| Crystal | Symmetry | System | Theory | Remark | Result |
|---|---|---|---|---|---|
| amorphous Hf0.38Y0.24Al0.2La0.18O0.68N0.68 | - | - | ML-r²SCAN+rVV10 | a learned potential made the glass | formation energy -2.6 eV/atom |
| amorphous Hf55Al30Sr15 oxynitride with 46% N | - | - | ML-r²SCAN+rVV10 | a learned potential made the glass | density 7.3 g/cm³ |
| ordered SrGe1.5Si0.5O5 | P21 | - | ML-hybrid DFT (HSE06) | - | estimated band gap 5.3 eV |
| Y2Ru5InSc2 | P4/mbm | - | ML-DFT (r2SCAN) | - | estimated band gap 0.0 eV |
| Pt2SiTb | Pnma | - | ML-DFT (r2SCAN) | - | phonon-limited resistivity at 300 K 66 μΩ cm |
| CrP2Se6 | Fdd2 | - | ML-r²SCAN+rVV10 | - | hole mass 2.4 m_e |
| F7HgPa | P21/m | migration of the F vacancy, ion charge: -1, path: the easiest | ML-HSE06 on a learned potential's paths | - | migration barrier 0.2 eV |
| (010)-oriented Cu2Hf8O21 surface | C2/m | from the bulk band edges | ML-hybrid DFT (HSE06) | - | ionization energy 7.3 eV |
| cubic TbHg (100) on orthorhombic Zn2SnO4 (010) [spinel (110)] | - | - | ML-r²SCAN+rVV10 | this method failed a lab check | work of separation 4.8 J/m² |
| CCaGe2Mo2 | P4/mmm | - | ML-DFT (r2SCAN) | - | plasma frequency 3.6 eV |
| Ag2Cl6NaTm | P-1 | - | ML-hybrid DFT (HSE06) | - | electronic permittivity 3.1 |
| C18H14Te | C2/c | - | ML-hybrid DFT (HSE06) | - | estimated band gap 3.3 eV |